Machine-learning estimates, not calculations

ML-predicted r²SCAN+rVV10 predicts that a Co₂MnGa(111)/ruthenium(0001) junction has an interface separation energy of 4.78 J/m2.